ML-r²SCAN+rVV10 with HSE06 band edges gives the MgO(100)/CdZnTe$_{2}$(100) [zincblende (110)] heterointerface a conduction band offset E$_{c}$(film) − E$_{c}$(substrate) of 3.96 eV.
ML-r²SCAN+rVV10 predicts that non-crystalline W-Mg-O (cation ratio W:Mg = 84:16) (remark: a learned potential made the glass) has a ⟨CN_cation⟩ of 5.07.
ML-r²SCAN+rVV10 shifted to the HSE06 gap gives Cs6O2S (P31m) a refractive index at 589 nm for light polarized along c of 2.00.
ML-r²SCAN gives PbMg$_3$CaN$_4$ (No. 88) an effective mass of the electron polaron of 0.265 m_0.